A fitted model's guesses for real and hypothetical materials.

Calculations on a-SiO2/a-HfO2 (oxide layer: 75% Ca + 25% Ti) with ML-DFT (r2SCAN) (remark: a learned potential made the glass; this method failed a lab check; the HfO2 is largely crystalline) yield a threshold-voltage change (ΔV_TH) of -0.660 V.
With ML-DFT (r2SCAN), we obtain for a-SiO2/a-HfO2 (oxide layer: 75% Ti + 25% Pb) (remark: a learned potential made the glass; this method failed a lab check; the HfO2 is largely crystalline) a threshold-voltage change (ΔV_TH) of -0.296 V.